Machine-learning estimates, not calculations

## NiSi in Pnma, C migration by the vacancy mechanism, orthorhombic, on Si's site, paired with a vacancy of Si
ML-estimated r²SCAN results
migration barrier: 1.21 eV